Pd2ZrP2 (P-3m1, no. 164) by ML-r²SCAN -> elastic constant C33 227 GPa
NiRh3Si4 (Pm, no. 6) by ML-r²SCAN -> elastic constant C33 319 GPa
Co3Se4 (Cmmm, no. 65) by ML-r²SCAN+rVV10 -> elastic constant C33 151 GPa
ordered Ta0.4Nb0.6TlO3 (Cm, no. 8) by ML-r²SCAN -> elastic constant C33 137 GPa
ScKB2O5 (P21/c, no. 14) by ML-r²SCAN -> elastic constant C33 106 GPa
Zn12Cr (I4/mmm, no. 139) by ML-r²SCAN -> elastic constant C33 147 GPa
Al4Ga3PtLa2 (P-4m2, no. 115) by ML-r²SCAN -> elastic constant C33 144 GPa
VSr2N3 (Cmce, no. 64) by ML-r²SCAN -> elastic constant C33 177 GPa